Estimates from a network trained on simulations for possibly hypothetical materials (not calculations)

ML-r2SCAN shifted to the HSE06 gap run on Hf₂In₂O₅S₂ (I4/mmm) finished: direct optical absorption onset E_onset at 1 μm⁻¹ = 3.0 eV
ML-r2SCAN+rVV10 run on lithium actinium sulfide (LiAcS₂) (I4̄2d) finished: TD derived from the average phonon frequency = 391 K
ML-r2SCAN run on Li3Al2 (P4132) finished: Debye sound velocity vD = 5.1 km/s
ML-r2SCAN run on magnesium zinc tantalum oxide (Mg₃ZnTa₂O₉) (P3̄m1) finished: phonon free energy Fph(200 K) = 60 meV per atom
ML-r2SCAN+rVV10 shifted to the HSE06 gap run on Al₂CoMnSbSe₉Zn₂ (C2/m) finished: refractive index for 589 nm light polarised parallel to the c-axis = 3.2
ML-r2SCAN run on Ga₁₁IrLa₂Ni₂Zr₂ (P4mm) finished: imaginary part of the interband dielectric function at 1 eV = 33
ML-r2SCAN run on scandium tungsten nitride (Sc₃WN₅) (P1) finished: calculated density = 5.8 g/cm3
ML-r2SCAN run on Mg₅Ag₄Ga₂ intermetallic (Pm) finished: imaginary part of the interband dielectric function at 0.75 eV = 73